Provenance: each value below was estimated by a machine-learned model emulating the named method, and none was calculated or measured. Some random noise has been added.

Estimated r2SCAN | substitutional B on the Ge site sitting between the Os film and the Ge(111) surface (remark: an idealized interface) | segregation energy (final minus initial energy as the dopant leaves the semiconductor interior for the best interface site) | about -0.3 eV
Method: estimated r2SCAN+rVV10; property: work of separation after relaxation; structure: Nb(110) on HfN(110) with Cr at a dose of 1.4e15 cm^-2 between them (remark: this method has passed no lab check, and failed one on pairs that react); value: 4.8 J/m^2.
Method: estimated HSE06; property: trap binding energy (last interstitial only, all species neutral, positive if trapped); structure: diamond cubic silicon (Fd-3m) containing an interstitial Cu atom attached to a dopant-vacancy complex of composition Bi4V; value: about 1.0 eV.
For a system consisting of the complex formed by a vacancy on the silicon sublattice and an iron-on-silicon substitution in zincblende Si0.5Ge0.5 (ordered alloy), the estimated HSE06 E_bind for neutral pair from neutral constituents (positive if bound) is 0.7 eV.
With estimated HSE06, the binding energy E_b for neutral pair from neutral constituents (positive means attraction) for Ni on Ti's site next to interstitial B in tetragonal SrTiO3 (I4/mcm) is 4.5 eV.
Property: binding energy (positive if they attract) (between neutral defects); system: Sr on Be's site next to interstitial Na in wurtzite BeO (P63mc); estimated HSE06 value: 1.1 eV.
If you need the relaxed work of separation (cost per unit area of detaching the film, with the impurity on the more favourable face) for Ba(110) on TaN-terminated Ta2N(10-11) with 1.12 ML of C between them (remark: this method has passed no lab check, and failed one on pairs that react), estimated r2SCAN+rVV10 gives 1.9 J/m^2.
The complex binding energy (neutral pair from neutral constituents, isolated defects minus complex) obtained with estimated HSE06 for the Se_Si-Li_i associate in diamond cubic Si is 0.1 eV.
Next is the Mg-Fe pair (Mg(Ge)–Feᵢ) in zincblende Si₀.₅Ge₀.₅ (chemically ordered alloy), where estimated HSE06 puts the binding energy Eb (> 0 is attractive) for neutral defects at about 1.9 eV.
Result for a layer of Mo(110) on a substrate of Pd2Si(10-11) with 9.4 O atoms per square nanometre sandwiched between them (remark: this method has passed no lab check, and failed one on pairs that react), estimated r2SCAN+rVV10 level, relaxed separation work: 1.6 J/m^2.
The estimated HSE06 binding energy (positive if they attract) (between neutral defects) for the S_{i}–Re_{Hf} complex in m-HfO2 is 1.8 eV.
The relaxed work of separation (impurity left on the energetically preferred surface) obtained with estimated r2SCAN for a layer of NiAl(110) on a substrate of N-terminated ε-TaN-type TaN(11-21) with 12.9 B atoms per square nanometre sandwiched between them (remark: not checked against measurements) is 2.76 J/m^2.
The estimated r2SCAN best-site segregation energy (interface minus semiconductor interior) for the Pt2Ge/Si(111) interface with a single S interstitial (remark: an idealized interface) is about -0.89 eV.
